These calculated values have been blurred a little, so none is exact.

The predicted upper bound on the migration barrier (in all three dimensions) for migration of the B interstitial in AlN (aluminium nitride) (singly negative, unpaired electrons: 2) (remark: If the spin changes on the way, to 0 unpaired electrons, the barrier in r2SCAN could be as low as 0.70 eV; In HSE06 the form with 0 unpaired electrons is 0.08 eV lower, and its own barrier is 0.64 eV), using approximate r2SCAN, is about 3.0 eV.
At the approximate r2SCAN level, the unrelaxed work of separation for a HfPt gate on a-SiO2 (remark: a learned potential made the glass) is 2.52 J/m².
Here the migration barrier (in all three dimensions) for migration of the Ni interstitial in GaP (gallium(III) phosphide) (net charge 0) is given by approximate r2SCAN as about 0.9 eV.
The predicted binding energy (positive if they attract) (Sn_Si(0) + Co_i(+1) → Sn_Si–Co_i(+1)) for a Sn substitutional next to interstitial Co (Sn_{Si}–Co_{i}) in Si (elemental silicon), using approximate r2SCAN, is 0.1 eV.
Modelling F incorporated on the O sublattice next to Sr incorporated on the Hf sublattice (FO–SrHf) in baddeleyite-type hafnium dioxide (remark: the host may rearrange around F_O–Sr_Hf(+1)) with approximate HSE06, one finds that the transition level above valence band (+1/-1) is about 0.92 eV.
For the electron barrier for a Nb3Ir contact on Si(111) (remark: this method failed its lab check), the approximate r2SCAN with HSE06 band edges value is about 0.8 eV.
